Co$_{5}$ScAs$_{3}$ [Pnma] was studied in ML-r2SCAN meta-GGA, where its modulus of elasticity in shear equals 78 GPa. K2AlF5 [Cmcm] was studied in ML-r2SCAN meta-GGA, where its modulus of elasticity in shear equals 17.4 GPa.